Estimates, from a fitted model

# ML-estimated thermal conductivity [W/(m K)]
Nd2Ga6Co3CuSe16: 1.2
KLi2Sb: 3.0
Ba8Cu3Sn43: 11
orthorhombic TlTe4 [Pbcm]: 0.57
KMo2O8Y: 3.1
orthorhombic CuBiSeCl2 [Cmcm]: 0.8
K6S7Zr2: 1.6
NaSbTeO6: 6.3